| crystal | space group | case | method | remark | result |
|---|---|---|---|---|---|
| tetragonal LiMgNiScO<sub>4</sub> | P4/mmm | for T = 300 K | ML-r2SCAN+U | - | phonon thermal conductivity of the isotopically pure crystal 14 W/m·K |
| cubic CsCl(331) surface | Fm-3m | from the bulk band edges | ML-HSE06 | - | ionization potential 6.8 eV |
| rhombohedral Bi<sub>3</sub>Mn<sub>2</sub>Sb<sub>3</sub>O<sub>14</sub> | R-3m | - | ML-r2SCAN+U | - | predicted band-gap energy 1.7 eV |
| Mo | - | dilute solid solution of tin | ML-r2SCAN | - | heat of solution with respect to the pure elemental solute 0.6 eV |
| orthorhombic V<sub>2</sub>W<sub>3</sub>O<sub>12</sub> | Pbcn | - | ML-r2SCAN+U | without LO-TO splitting | top zone-centre optical mode 1031 cm⁻¹ |
| ThTiO | Cmcm | - | ML-r2SCAN | - | modulus of rigidity 67 GPa |
| tetragonal ZrTeBi | P4/nmm | - | ML-r2SCAN | - | bulk modulus 62 GPa |
| CdInPSe | R3m | Li on Cd's site | ML-r2SCAN+rVV10 with HSE06 band edges | further charges may be stable | trap level E<sub>t</sub> − E<sub>v</sub> (1-/0) 0.1 eV |
| Mn10Ti3KS26(0001) surface | P6_3/m | - | ML-RPBE | - | RPBE adsorption energy of C 4.2 eV |
| monoclinic LaCeTe<sub>4</sub>I<sub>2</sub>Cl<sub>2</sub> | C2/m | - | ML-r2SCAN+rVV10 | - | effective mass of electrons 0.8 mₑ |
| film of LaPb<sub>3</sub> on β-Ga<sub>2</sub>O<sub>3</sub>(010) | - | - | ML-r2SCAN | - | interfacial energy γ -0.6 J m-2 |
| orthorhombic Y<sub>2</sub>Cu<sub>3</sub>Au | Imm2 | - | ML-r2SCAN | - | bulk modulus 90 GPa |
| trigonal LaTaFe<sub>2</sub>Co<sub>12</sub> | P3m1 | neutral Co vacancy defect (VCo), Co-rich chemical potentials | ML-r2SCAN | - | E<sub>f</sub> 1.2 eV |
| triclinic ordered Cs<sub>1.5</sub>Rb<sub>0.5</sub>TeBr<sub>2</sub>F<sub>4</sub> | P-1 | - | ML-r2SCAN+rVV10 | - | effective mass of electrons 2.5 mₑ |
| film of PdCu on Si(111), with segregated O | - | - | ML-r2SCAN with HSE06 band edges | this method failed a lab check | E<sub>c</sub> − E<sub>F</sub> at the interface 0.6 eV |
| R3m Ga<sub>3</sub>PO<sub>7</sub>(11-20)/R-3c IrF<sub>3</sub>(10-14) interface | - | - | ML-r2SCAN+rVV10 with HSE06 band edges | - | valence band offset E<sub>v</sub>(film) − E<sub>v</sub>(substrate) -2.0 eV |
| tetragonal Cs<sub>2</sub>TcIF<sub>5</sub> | I4mm | - | ML-r2SCAN+rVV10 | - | effective mass of electrons 30 mₑ |
| rhombohedral ordered Mg<sub>0.5</sub>Zn<sub>0.5</sub>Te | R3m | - | ML-r2SCAN+rVV10 | - | effective mass of electrons 0.15 mₑ |
| R-3m TlBiTe<sub>2</sub>(0001)/Fddd InOF(100) interface | - | - | ML-r2SCAN+rVV10 with HSE06 band edges | - | valence band offset E<sub>v</sub>(film) − E<sub>v</sub>(substrate) 3.3 eV |
| triclinic Fr<sub>2</sub>TlInSb<sub>2</sub> | P-1 | - | ML-HSE06 | - | predicted band-gap energy 0.8 eV |
| monoclinic Ag<sub>4</sub>MgSi<sub>2</sub>S<sub>7</sub> | Cc | - | ML-r2SCAN | without LO-TO splitting | top zone-centre optical mode 561 cm⁻¹ |
| BaMn2Sb2 | P-3m1 | (10-11) surface, from the bulk band edges | ML-HSE06 | - | ionization potential 3.8 eV |
| Fm-3m Cu(111) on a R3m BaTiO<sub>3</sub>(11-20) substrate | - | - | ML-r2SCAN+rVV10 with HSE06 band edges | this method failed a lab check | E<sub>c</sub> − E<sub>F</sub> at the interface 0.2 eV |
| trigonal Ca<sub>2</sub>SnPF<sub>3</sub> | P-3m1 | - | ML-r2SCAN | - | effective mass of electrons 0.4 mₑ |